# Learned estimates of DFT results for real and hypothetical materials (not calculations)

1. SrMn3Ge3Pd3Pt3(032) (#71): ML-DFT-r2SCAN surface energy per unit area 1.19 J m⁻²
2. C13H13F2IN2(110) (#2): ML-DFT-r2SCAN surface energy per unit area 0.03 J m⁻²
3. Mg9Co8Fe2(11-20) (#164): ML-DFT-r2SCAN surface energy per unit area 1.28 J m⁻²
4. Ga2SiS5 (P21/c), (011) surface: ML-r2SCAN+rVV10 surface energy per unit area 0.35 J m⁻²
5. V13Mn2(101) (#2): ML-DFT-r2SCAN surface energy per unit area 2.62 J m⁻²
6. TcAgAl2(112) (#123): ML-DFT-r2SCAN surface energy per unit area 1.71 J m⁻²
7. HfPtO4(010) (#65): ML-DFT-r2SCAN surface energy per unit area 1.34 J m⁻²
8. NbCo (P21/m), (013) surface: ML-DFT-r2SCAN surface energy per unit area 2.41 J m⁻²
9. MgIn2SnN4 (I-4), (101) surface: ML-DFT-r2SCAN surface energy per unit area 2.03 J m⁻²
10. LaNd15Se16O48(10-1) (#8): ML-r2SCAN+U surface energy per unit area 0.57 J m⁻²
11. Zn6PdO8(100) (#225): ML-DFT-r2SCAN surface energy per unit area 0.97 J m⁻²
12. ZrSc5MnSi2Ni2 (Cmm2), (110) surface: ML-DFT-r2SCAN surface energy per unit area 1.52 J m⁻²
13. DySi3O(100) (#11): ML-r2SCAN+rVV10 surface energy per unit area 1.29 J m⁻²
14. ZrFe2Pd3(10-11) (#160): ML-DFT-r2SCAN surface energy per unit area 1.82 J m⁻²
15. Zr4CuGe(332) (#97): ML-DFT-r2SCAN surface energy per unit area 1.85 J m⁻²
16. MgTi3InBrN2(010) (#44): ML-DFT-r2SCAN surface energy per unit area 0.26 J m⁻²
17. Np4TaIr3(211) (#229): ML-DFT-r2SCAN surface energy per unit area 1.50 J m⁻²
18. Zr3Pd5(001) (#55): ML-DFT-r2SCAN surface energy per unit area 1.70 J m⁻²
19. Ba4SbS2 (Cmcm), (010) surface: ML-r2SCAN+rVV10 surface energy per unit area 0.55 J m⁻²
20. KCuTe2(012) (#14): ML-r2SCAN+rVV10 surface energy per unit area 0.32 J m⁻²
21. TcF4 (Fmmm), (011) surface: ML-DFT-r2SCAN surface energy per unit area 0.24 J m⁻²
22. LuSb3Ta12O36 (Cm), (100) surface: ML-DFT-r2SCAN surface energy per unit area 0.89 J m⁻²
23. PoMg (P3221), (20-21) surface: ML-r2SCAN+rVV10 surface energy per unit area 0.39 J m⁻²
24. Eu5Er10Te12Pb3(100) (#99): ML-r2SCAN+rVV10 surface energy per unit area 0.78 J m⁻²